compound; symmetry; theory; imaginary part of the interband dielectric function at 5 eV
GaZnY4; C2/c; ML-r2SCAN meta-GGA; 5.8
Sn3NiY; I4mm; ML-r2SCAN meta-GGA; 7.6
Fe2Sn5Cu; I4/mmm; ML-r2SCAN meta-GGA; 7.6
Ga2ZnPd4Al; P4/mmm; ML-r2SCAN meta-GGA; 6.3
Zn5HfPd4; P4/mmm; ML-r2SCAN meta-GGA; 7.0
Mn3In2NiSn4; I4/mmm; ML-r2SCAN meta-GGA; 7.9
RhAu2Ga8; C2/m; ML-r2SCAN meta-GGA; 5.7
Ca2Ga10Ni3Sb4Au3; P-6m2; ML-r2SCAN meta-GGA; 6.8